Estimates for ideal, clean interfaces

| Crystal | Theory | Remark | W$_{sep}$ [J/m2] |
|---|---|---|---|
| LuRh$_2$(110) on CaTiO$_3$(100) | ML-estimated r2SCAN+rVV10 | this method failed a lab check: work of separation | 2.15 |
| Cu$_3$Sn(001) on Ti$_2$GaC(0001) | ML-estimated r2SCAN+rVV10 | - | 3.56 |
| K(110) on InTaO4(010) (wolframite structure) | ML-estimated r2SCAN+rVV10 | this method failed a lab check: a work of adhesion's change between two substrates | 1.25 |
| perovskite CaSnO$_3$(001) on LaRhO$_3$(001) | ML-estimated r2SCAN+rVV10 | - | 3.27 |